Surrogate-model predictions

Crystal & Symmetry & Case & Method & Remark & Result \\
\hline
tetragonal zirconium(IV) oxide & - & migration of the vanadium interstitial, +3 charge state & surrogate r2SCAN & - & migration barrier 2.06 eV \\
corundum (Al2O3) & - & S on O's site next to Y on Al's site & ML-predicted HSE06 & - & pair binding energy (S_O(+4) + Y_Al(0) → S_O–Y_Al(+4)) 1.23 eV \\
m-HfO2 & - & Y_Hf-V_Hf complex & ML-predicted HSE06 & - & binding energy (Fermi level at mid-gap) -0.62 eV \\
wurtzite BeO & - & single Li atom replacing Be directly beside interstitial C & estimated HSE06 & - & charge-conserving binding energy for Li_Be(-1) + C_i(0) → Li_Be–C_i(-1) 0.61 eV \\
2H-WS2 & P63/mmc & Sn at a W site beside C in place of one S atom & ML-predicted HSE06 & - & binding energy of the neutral pair 0.23 eV \\
bixbyite In2O3 & Ia-3 & Al_In-Fe_In complex & surrogate HSE06 & shallow levels aren't counted & ε(+2/+1) above the valence band maximum 0.27 eV \\
wurtzite GaN & P63mc & Li_i defect as a nearest neighbour of the F_N substitutional defect & ML-HSE06 & - & charge-conserving binding energy for F_N(+2) + Li_i(+1) → F_N–Li_i(+3) -1.01 eV \\
4H-silicon carbide & - & complex of a vanadium atom occupying a carbon lattice site and beryllium in an interstitial position & ML-predicted HSE06 & - & binding energy (positive if they attract) (vanadium_C(0) + Be_i(0) → vanadium_C–Be_i(0)) 1.12 eV \\
wurtzite ZnO & - & Be_Zn-Cu_Zn pair & estimated HSE06 & - & binding energy of the pair in charge state +1 0.13 eV \\
rhombohedral LaAlO3 & - & C on O's site next to Ca on La's site & ML-estimated HSE06 & - & binding energy for E_F pinned at the valence band's top 1.06 eV \\
Ag & Fm-3m & interstitial F atom, fcc & ML-r2SCAN & - & activation energy for migration 0.33 eV \\
2H-MoS2 & - & nearest-neighbour configuration of F on the S sublattice and one Cr atom in an interstitial position & estimated HSE06 & - & charge-neutral pair binding energy 1.07 eV \\
quartz (SiO2) & P3221 & substitutional Sr on the Si site with F on the O sublattice as its nearest neighbour & surrogate HSE06 & shallow levels aren't counted & ε(-1/-3) above the valence band maximum 7.35 eV \\
zinc-blende InP & - & Cu interstitial and substitutional C on the P site on neighbouring sites & ML-estimated HSE06 & - & complex binding energy for total charge 0 0.58 eV \\
cubic BAs & F-43m & complex of As in place of one B atom and Na at a B site & ML-predicted HSE06 & - & binding energy (attraction positive) for As_B(+1) + Na_B(-1) → As_B–Na_B(0) 1.53 eV \\
alpha-CaF2 & - & As_Ca-Nb_Ca pair & surrogate HSE06 & shallow levels aren't counted & energy of the +3/+2 transition above the valence band top 3.82 eV \\